Values estimated by a neural network for materials that may not exist

ML-r2SCAN predicts that Sn10NiCoSc2 (R-3m) has a λ_dip (reflectance) of 461 nm.
ML-r2SCAN+rVV10 gives a-Mg-Hf-Ti-O (cation ratio Mg:Hf:Ti = 66:19:15) (remark: a learned potential made the glass) an average bond length d_avg of 2.035 Å.